Values estimated by a neural network:

formula; method; remark; conduction-edge offset (Si0.8Sm0.2O1.9 minus MoS2) [eV]
amorphous Si0.8Sm0.2O1.9 on monolayer MoS2; ML-r2SCAN with hybrid band edges; "a learned potential made the glass; this method failed a lab check; 4f levels left out"; 2.84